Estimates, from a fitted model

Each compound, then its ML-estimated bandgap [eV]
SrCuSO is 1.43
Co(BrO₃)₂ is 3.73
Ni0.97Cd0.03Cl2 is 3.44
ZrMoS₄ (space group P6₃/mmc, No. 194) is 1.03
Rb₇VAs₄ is 0.72
Ga₁.₂₅Sb₀.₇₅Se₀.₁₅ is 0.66
K₁₀Ge₄Mg₄S₁₇ is 3.33
Ti(WO₄)₂ (space group P2₁3, No. 198) is 3.52
Zn₀.₉₅Cd₀.₀₅GeP₂ is 2.02
Mg₀.₂₅Ti₂Cu₀.₇₅O₅ is 2.17
Sr3Sc2Tl2S2O5 is 2.88
Zr6Ti2Hg9I6O22 is 2.61
YHTe is 1.88
In₄Te₃Pb is 0.31
Lu₂Re₂O₇ is 0.64
PrEuAgS₃ is 1.84
Ba₇(GeTe₃)₅ is 1.11
Ba₃MgTa₀.₅Nb₁.₅O₉ is 3.73
Sc₂CN₃Cl is 3.60
Al2ZnSb2Se7 is 1.74
YSe₂NO₈ (space group Aem2, No. 39) is 4.38
KB3As2Se10 is 2.10
Sr₃Tl₃Te₄Cl₃O₁₅ is 3.34
Fe₀.₉₉Co₀.₀₁SeCl₇ is 2.24
CuP₁₅ is 1.34
K₃Ga₂As₃ is 1.20
Mg₂LaPdBr₇ is 2.72
Y₁.₄In₀.₆O₃ is 4.43
Be₂Al₀.₁B₀.₉O₅H₃ is 7.42
Rb4Al6Si3O17 is 7.00
Sn₀.₁₇In₀.₈₃Bi₂Te₄ is 0.31
Mo0.91W0.09S2 is 1.93